Within ML-r2SCAN+rVV10 with HSE06 band edges, a film of P6/mmm NbB2(10-11) on P-3m1 CaMg2N2(0001) (remark: this method failed a lab check) is found to have an electron barrier of 2.2 eV.

Within ML-r2SCAN+rVV10 with HSE06 band edges, a film of Fm-3m Al(100) on R-3m NaHF2(11-20) (remark: this method failed a lab check) is found to have an electron barrier of 2.5 eV.

I4/mmm In(001) on Fm-3m PbS(111) was studied in ML-r2SCAN+rVV10 with HSE06 band edges (remark: this method failed a lab check), where its electron barrier equals 0.0 eV.

a film of R-3m Bi4Se3(0001) on C2/c Ta2O5(100) was studied in ML-r2SCAN+rVV10 with HSE06 band edges (remark: this method failed a lab check), where its electron barrier equals 0.5 eV.

a film of P6_3/mmc AuSn(10-10) on I4/mcm RbN3(100) was studied in ML-r2SCAN+rVV10 with HSE06 band edges (remark: this method failed a lab check), where its electron barrier equals 2.8 eV.

Within ML-r2SCAN+rVV10 with HSE06 band edges, a film of Pm-3m Cu3Au(111) on P-1 HfZrO4(101) [baddeleyite (-101)] (remark: this method failed a lab check) is found to have an electron barrier of 1.9 eV.

Within ML-r2SCAN+rVV10 with HSE06 band edges, a film of Fm-3m Rh(100) on Fd-3m Y2Ti2O7(110) (remark: this method failed a lab check) is found to have an electron barrier of 1.2 eV.

Fd-3m LuRh2(100) on I-42m Cu2CdGeTe4(001) was studied in ML-r2SCAN+rVV10 with HSE06 band edges (remark: this method failed a lab check), where its electron barrier equals 0.3 eV.

P42/mnm CoGa3(100) on F-43m AgI(110) was studied in ML-r2SCAN+rVV10 with HSE06 band edges (remark: this method failed a lab check), where its electron barrier equals 1.1 eV.

a film of Pnnm CrB4(101) on Fm-3m MgO(100) was studied in ML-r2SCAN+rVV10 with HSE06 band edges (remark: this method failed a lab check), where its electron barrier equals 3.6 eV.

I4/m Nb4N5(100) on Fm-3m HfO2(111) was studied in ML-r2SCAN+rVV10 with HSE06 band edges (remark: this method failed a lab check), where its electron barrier equals 1.3 eV.

a film of P6/mmm YSi2(10-11) on Imma Zn2SnO4(101) [spinel (111)] was studied in ML-r2SCAN+rVV10 with HSE06 band edges (remark: this method failed a lab check), where its electron barrier equals -0.2 eV.

Fm-3m PtIn2(111) on Pnma Sr2Ge(100) was studied in ML-r2SCAN+rVV10 with HSE06 band edges (remark: this method failed a lab check), where its electron barrier equals 0.5 eV.

Within ML-r2SCAN+rVV10 with HSE06 band edges, a film of Fd-3m TiW(110) [bcc (110)] on P6_3/mmc InSe(0001), lattice match 2 (remark: this method failed a lab check) is found to have an electron barrier of 0.6 eV.

a film of I4/mmm In(110) on P6_322 CaTa4O11(11-22) was studied in ML-r2SCAN+rVV10 with HSE06 band edges (remark: this method failed a lab check), where its electron barrier equals 1.1 eV.

Within ML-r2SCAN+rVV10 with HSE06 band edges, a film of Pm-3m Cu3Au(111) on P6_3/mmc Li3P(10-10), lattice match 4 (remark: this method failed a lab check) is found to have an electron barrier of 0.1 eV.

Within ML-r2SCAN+rVV10 with HSE06 band edges, a film of P2_1/m MoTe2(001) on P2_13 RuGe(100) (remark: this method failed a lab check) is found to have an electron barrier of 0.4 eV.

Within ML-r2SCAN+rVV10 with HSE06 band edges, P-31c Ti3O(10-10) on F-43m ZrCoBi(110) (remark: this method failed a lab check) is found to have an electron barrier of 0.5 eV.

a film of P4_2/mnm RuO2(100) on Fm-3m SnF3(100) was studied in ML-r2SCAN+rVV10 with HSE06 band edges (remark: this method failed a lab check), where its electron barrier equals 2.1 eV.

Within ML-r2SCAN+rVV10 with HSE06 band edges, I4/mmm In(110) on Ia-3 La2O3(110) (remark: this method failed a lab check) is found to have an electron barrier of 1.5 eV.

Within ML-r2SCAN+rVV10 with HSE06 band edges, a film of P2_13 CoSi(111) on F-43m BAs(111)B (remark: this method failed a lab check) is found to have an electron barrier of 1.5 eV.

Within ML-r2SCAN+rVV10 with HSE06 band edges, a film of P6_3/mmc C(0001) on 6H SiC(10-10) (remark: this method failed a lab check) is found to have an electron barrier of 1.3 eV.

a film of P6_3/mmc CuS(0001) on Pnma BaCO3(100) was studied in ML-r2SCAN+rVV10 with HSE06 band edges (remark: this method failed a lab check), where its electron barrier equals 2.7 eV.

Within ML-r2SCAN+rVV10 with HSE06 band edges, a film of Fm-3m Ag(110) on I-43d Th3P4(100) (remark: this method failed a lab check) is found to have an electron barrier of -0.2 eV.

a film of P4/mmm MnIr(110) on Fm-3m CaF2(111) was studied in ML-r2SCAN+rVV10 with HSE06 band edges (remark: this method failed a lab check), where its electron barrier equals 3.5 eV.

Within ML-r2SCAN+rVV10 with HSE06 band edges, a film of Pm-3m Ni3Si(111) on P-3m1 ThCu2P2(0001) (remark: this method failed a lab check) is found to have an electron barrier of -0.1 eV.

Within ML-r2SCAN+rVV10 with HSE06 band edges, Fm-3m Ag(111) on R32 Ga7Te10(01-12) (remark: this method failed a lab check) is found to have an electron barrier of 0.8 eV.

a film of P6_3/mmc Ta4AlC3(0001) on R-3m Al4C3(0001) was studied in ML-r2SCAN+rVV10 with HSE06 band edges (remark: this method failed a lab check), where its electron barrier equals 0.5 eV.

a film of Fm-3m ScSb(100) on I4/mmm Ba2SnO4(001) was studied in ML-r2SCAN+rVV10 with HSE06 band edges (remark: this method failed a lab check), where its electron barrier equals 0.8 eV.

a film of P6_3/mmc Ti(0001) on P6_3/mmc AgCoO2(10-10) was studied in ML-r2SCAN+rVV10 with HSE06 band edges (remark: this method failed a lab check), where its electron barrier equals 1.2 eV.

Within ML-r2SCAN+rVV10 with HSE06 band edges, a film of I4/mmm TiGa3(001) on Fd-3m CoAl2O4(100) (remark: this method failed a lab check) is found to have an electron barrier of 2.8 eV.

I4/mmm WSi2(001) on Cc Cu2GeSe3(010) was studied in ML-r2SCAN+rVV10 with HSE06 band edges (remark: this method failed a lab check), where its electron barrier equals 0.0 eV.